README: all listed values are machine-learned estimates of what the stated method would give and should not be cited as calculations or measurements. Some random noise has been added.

Estimated r²SCAN work of separation after relaxation for the interface between Pd(001) and ZrO2(101) (tetragonal zirconia structure) containing Cl at a coverage of 0.75 ML (remark: not checked against measurements): about 0.3 J/m^2.
Using estimated r²SCAN, we find that the interfacial segregation energy for one Zn atom in place of a host Ge atom placed at the PtGa2-on-Ge(111) interface (remark: an idealized interface) is -0.68 eV.
For ZrO2(001) (tetragonal zirconia structure) covered first with O at a dose of 1.5e14 cm^-2 and then with Pt(001) (remark: not checked against measurements), the work of separation expected from estimated r²SCAN is about 1.1 J/m^2.
Question: For Cr at an interstitial site in the interfacial region of RhGe/Si(001) (remark: an idealized interface), what is the segregation energy (dopant energy at the best interface site minus that inside the semiconductor) in estimated r²SCAN? Answer: about -1.1 eV.
Note that the estimated HSE06 E_bind (neutral pair from neutral constituents, energy cost of separating the pair) for Co on Hf's site next to interstitial Au in HfSiO4 (I41/amd) is 3.7 eV.
Density functional theory with estimated r²SCAN puts the solute segregation energy (energy with the dopant at its preferred interface site less that with it in the semiconductor) for an interstitial Li atom at the plane of contact between Ti2In5 and SiGe(001) (remark: an idealized interface) at -0.9 eV.
In the estimated r²SCAN description of Cr at an interstitial site at the interface between Mo and Si(110) (remark: an idealized interface), the best-site segregation energy (interface minus semiconductor interior) is -2.4 eV.
